According to ML-r2SCAN meta-GGA, a Ni2Ge contact to ZnTe (001) has an interfacial energy per unit area (γ_int) of 1.24 J/m^2.
According to ML-r2SCAN+rVV10 with HSE06 band edges, Y (0001) on a monoclinic tungsten trioxide-structured WO3 (010) substrate has a φBn of 0.03 eV.
According to ML-r2SCAN meta-GGA, the (100) face of SrIn4Se7 [C2] has a surface energy γ of 0.37 J/m^2.
At the ML-r2SCAN+rVV10 with HSE06 band edges level, La(111) on Sr-ended SrHfO3(010) (orthorhombic perovskite structure) shows a φBn of 1.15 eV.
At the ML-r2SCAN meta-GGA level, the (0001) face of SbGeTe3 [R-3] shows an ionisation energy of 5.00 eV.
At the ML-r2SCAN meta-GGA level, SrYZnSbO6 [Pc] shows a modulus of rigidity (G) of 64 GPa.
At the ML-r2SCAN meta-GGA level, Cs2KAlH6 [Fm-3m] shows a hole effective mass of 1.40 m_0.
According to ML-r2SCAN meta-GGA, Ca2Ir2InSn3 [P4/mmm] has a formation energy per atom of -0.54 eV per atom.